Machine-learning estimates, not calculations

* beta-Si<sub>3</sub>N<sub>4</sub>, Ga<sub>N</sub>–Hf<sub>Si</sub>: estimated hybrid DFT (HSE06) pair binding energy (Ga<sub>N</sub> (q = +1) + Hf<sub>Si</sub> (q = 0) ⇌ (Ga<sub>N</sub>–Hf<sub>Si</sub>) (q = +1), positive = bound) 0.77 eV
* c-Si, defect pair of Ga on a lattice site and an interstitial vanadium atom: ML-estimated hybrid DFT (HSE06) pair binding energy (neutral pair from neutral constituents, positive = bound) 1.64 eV